Ca6Sc3AlO12 (P3121); ML-r2SCAN; estimated band gap 4.30 eV
W6C2O2Cl (C2/m); ML-r2SCAN; estimated band gap 0.00 eV
tetragonal Br2Pt4SnAs3 (P-4m2); ML-r2SCAN; estimated band gap 0.00 eV
orthorhombic Ir2Ni (Cmmm); ML-r2SCAN; estimated band gap 0.00 eV